orthorhombic Ca1 Pd2 Ti1 in Pmma by ML-r2SCAN+rVV10 → predicted band gap 0.00 eV
tetragonal ordered Ge$_{0.5}$Sn$_{0.5}$In$_2$ in I4/mcm by ML-r2SCAN → plasma frequency 5.35 eV
NaNbO3/AgTaO3 on KTaO3(001) by an ML model of a dielectric-dependent hybrid with spin–orbit coupling (remark: this method failed a lab check) → hole barrier from the first layer into the second -0.42 eV
film of Ru(0001) on fluorite-structured SrF$_2$(110) by ML-r2SCAN+rVV10 with HSE06 band edges → electron barrier 3.93 eV
trigonal Al1 Ba1 Cu5 in P$\bar{3}$ by ML-r2SCAN → resistivity at 300 K 24.2 μΩ cm
a-Te$_{0.49}$S$_{0.38}$As$_{0.13}$ by ML-r2SCAN+rVV10 (remark: a learned potential made the glass) → Young's modulus 17.2 GPa
crystalline TiC deposited on a-ZrO$_2$, with 2 interfacial O atoms per nm² by ML-r2SCAN (remark: a learned potential made the glass; this method failed a lab check) → effective work function 3.58 eV
film of In(101) on Al-terminated γ-LiAlO2-structured LiAlO$_2$(101) by ML-r2SCAN+rVV10 (remark: this method failed a lab check) → work of separation 0.91 J/m²
Sr$_2$Nb$_5$O$_9$(001) covered by Pt(111) by ML-r2SCAN+rVV10 (remark: this method failed a lab check) → work of separation 2.30 J/m²
interface between VRh and AlN(0001) by ML-r2SCAN → interface energy 1.85 J/m²
monoclinic F2 Na1 O2 V1 in P2$_1$/c, (10$\bar{1}$) facet, from the bulk band edges by ML-HSE06 → ionization potential 9.11 eV
CaY2MoN4 in Pmn21 by ML-r2SCAN (remark: without LO-TO splitting) → highest zone-center phonon frequency 753 cm⁻¹
GeTeSe in Pmm2 by ML-r2SCAN+rVV10 → plasma frequency 2.93 eV
ZnSeTe (Te fraction 0.6875)/AlSb heterojunction grown on InP(001) by ML-HSE06 with spin–orbit coupling (remark: this method failed a lab check) → hole barrier from the first layer into the second -0.71 eV
interface between HfRh$_3$ and CdZnTe$_2$(001) by ML-r2SCAN → interface energy 0.66 J/m²
hexagonal As2 P1 Ru3 Ti3 in P$\bar{6}$, (10$\bar{1}$1) facet by ML-r2SCAN → work function 3.99 eV